Rough figures, taken from calculations and perturbed at random

approximate HSE06 predicts that a carbon–carbon defect pair (C_Ga–C_Ga) in wurtzite GaN (P63mc, no. 186) has a transition level above valence band (-1/-2) of 2.98 eV.
approximate HSE06 predicts that vacancy-mediated oxygen diffusion on the silicon sublattice in hexagonal SiC (P63mc, no. 186) (4H, q = 0, unpaired electrons: 2) (remark: In r2SCAN the search met a form with two or more host atoms on other elements' sites, 5.6 eV under the path's top; The r2SCAN search in 96 sites also met a path whose top is at only about 6.6 eV; If the spin changes on the way, to 0 unpaired electrons, the barrier in r2SCAN could be as low as 5.44 eV; If the spin changes on the way, to 0 unpaired electrons, the barrier in HSE06 could be as low as 5.82 eV, or lower if opposite spins part; In r2SCAN, in the smaller cell, this record's own spin lies at only 6.23 eV at the highest saddle of the path with 0 unpaired electrons) has a migration barrier (within the (0 0 1) plane) of 7.32 eV.
approximate HSE06 gives a hydrogen–nitrogen defect pair (H_i–N_O) in anatase TiO2 a binding energy (positive if they attract) (between neutral defects) of 2.53 eV.
approximate HSE06 gives vacancy-mediated gallium diffusion on the boron sublattice in cubic BN (F-43m, no. 216) (zinc-blende, q = -3) a migration barrier (in all three dimensions) of 3.67 eV.
approximate HSE06 gives a nitrogen–titanium defect pair (N_i–Ti_Hf) in m-HfO2 (remark: Ti_Hf–N_i can rearrange into a lower defect; N_i can rearrange into a lower defect) a binding energy (positive if they attract) (Ti_Hf(0) + N_i(-1) → Ti_Hf–N_i(-1)) of 0.51 eV.
approximate HSE06 predicts that vanadium interstitial migration in cubic In2O3 (Ia-3, no. 206) (bixbyite, q = +3, unpaired electrons: 2) has a migration barrier (in all three dimensions) of 1.44 eV.
approximate HSE06 predicts that a vacancy of Be next to a vacancy of O in wurtzite BeO (P63mc) has a transition level above valence band (-1/-2) of 5.6 eV.
approximate HSE06 gives Ti on Al's site next to Zn on Al's site in alpha-Al2O3 (R-3c) a binding energy (positive if they attract) (Ti_Al(0) + Zn_Al(-1) → Ti_Al–Zn_Al(-1)) of -0.3 eV.
approximate HSE06 predicts that a nitrogen–boron defect pair (N_O–B_Mg) in cubic MgO (Fm-3m, no. 225) has a binding energy (positive if they attract) (Fermi level at mid-gap) of 1.91 eV.
approximate r2SCAN gives Cl migration by the interstitial mechanism in BAs (F-43m) (zinc-blende, charge +1) a migration barrier (in all three dimensions) of 2.01 eV.
approximate HSE06 gives Hf on Ge's site next to Si on Ge's site in α-quartz GeO2 (P3121) a binding energy (positive if they attract) (between neutral defects) of -0.05 eV.
approximate HSE06 predicts that Hf on Zr's site next to Mg on Zr's site in monoclinic ZrO2 (P21/c) (remark: the host may rearrange around Hf_Zr–Mg_Zr(+1); the host may rearrange around Mg_Zr(+1)) has a binding energy (positive if they attract) (Hf_Zr(0) + Mg_Zr(+1) → Hf_Zr–Mg_Zr(+1)) of 0.22 eV.
approximate HSE06 predicts that a tantalum–magnesium defect pair (Ta_Hf–Mg_Hf) in monoclinic ZrHfO4 (Pc, no. 7) (chemically ordered alloy) (remark: the host may rearrange around Mg_Hf–Ta_Hf(+2); the host may rearrange around Mg_Hf(+1); a lower state of Mg_Hf(+1) may be missing) has a binding energy (positive if they attract) (Fermi level at the host's own trapped hole's level) of 0.26 eV.
approximate HSE06 predicts that a tin–oxygen defect pair (Sn_C–O_C) in diamond (C) has a binding energy (positive if they attract) (Fermi level at the valence band's top) of 3.17 eV.
approximate HSE06 predicts that a hydrogen–fluorine defect pair (H_i–F_O) in sinoite (Si2N2O) has a binding energy (positive if they attract) (F_O(+1) + H_i(+1) → F_O–H_i(+2)) of -0.98 eV.
approximate HSE06 gives a hydrogen–hydrogen defect pair (H_i–H_i) in w-AlN a binding energy (positive if they attract) (H_i(+1) + H_i(+1) → H_i–H_i(+2)) of -0.08 eV.
approximate HSE06 gives a titanium–aluminum defect pair (Ti_Ga–Al_Ga) in beta-Ga2O3 (C2/m, no. 12) a transition level below conduction band (+1/0) of 1.12 eV.
approximate HSE06 gives a niobium–nitrogen defect pair (Nb_Mo–N_S) in molybdenite (MoS2) (P63/mmc, no. 194) a transition level above valence band (0/-1) of 0.03 eV.
approximate HSE06 gives yttrium incorporated on the zirconium sublattice in tetragonal ZrSiO4 (I41/amd, no. 141) a transition level above valence band (0/-1) of 0.04 eV.
approximate HSE06 gives a silicon–lanthanum defect pair (Si_Hf–La_Hf) in zircon-type HfSiO4 a binding energy (positive if they attract) (La_Hf(-1) + Si_Hf(-2) → La_Hf–Si_Hf(-3)) of -0.57 eV.
approximate HSE06 gives N on O's site next to Si on Sc's site in cubic Sc2O3 (Ia-3) a transition level above valence band (+3/+2) of 1.97 eV.
approximate HSE06 predicts that Sb migration by the interstitial mechanism in YF3 (Pnma) (orthorhombic, charge -1) (remark: The r2SCAN search in 64 sites also met a path whose top is at only about 0.5 eV; The lowest form's or the saddle's largest moves, in the smaller cell and then in HSE06, add up to over 0.8 Å, so HSE06's value is less sure) has a migration barrier (within the (0 1 0) plane) of 0.83 eV.
approximate HSE06 gives a vacancy–lithium defect pair (V_Zn–Li_Zn) in B4 ZnO (remark: Li_Zn probably holds its hole too weakly here) a binding energy (positive if they attract) (Li_Zn(-1) + v_Zn(-1) → Li_Zn–v_Zn(-2)) of -0.02 eV.
approximate HSE06 predicts that a hydrogen–phosphorus defect pair (H_i–P_Si) in beta-Si3N4 (remark: some electrons of P_Si–H_i(-4) may be the host's own; P_Si–H_i(-4) may not be converged; some electrons of P_Si(-3) may be the host's own) has a binding energy (positive if they attract) (Fermi level at the conduction band's bottom) of -0.21 eV.
approximate r2SCAN gives tungsten interstitial migration in rhombohedral YOF (R-3m, no. 166) (rhombohedral, q = +2) (remark: In r2SCAN the search met a form with two or more host atoms on other elements' sites, 3.1 eV under the path's top) a migration barrier (within the (0 0 1) plane) of 4.32 eV.
approximate HSE06 predicts that a vacancy–fluorine defect pair (V_O–F_O) in hexagonal La2O3 has a binding energy (positive if they attract) (F_O(+1) + v_O(+2) → F_O–v_O(+3)) of -0.21 eV.
approximate HSE06 gives a vacancy–phosphorus defect pair (V_Ge–P_Si) in zinc-blende SiGe (chemically ordered alloy) (remark: P_Si–v_Ge(-2) can rearrange into a lower defect; P_Si(+1) can rearrange into a lower defect; v_Ge(-3) can rearrange into a lower defect) a binding energy (positive if they attract) (P_Si(+1) + v_Ge(-3) → P_Si–v_Ge(-2)) of 2.23 eV.